# Machine-learning estimates for possibly hypothetical materials

CuGa₂AsSe₂ (space group I4̄m2, No. 119), sulfur substitutional on arsenic / ML-HSE06 (remark: further charges may be stable) / (0/-1) defect level above the top of the valence band 1.12 eV
hafnium lead sulfide (HfPbS₃) (space group Pnma, No. 62), aluminum substitutional on lead / ML-r2SCAN+rVV10 with HSE06 band edges (remark: further charges may be stable) / (0/-1) defect level above the top of the valence band 1.74 eV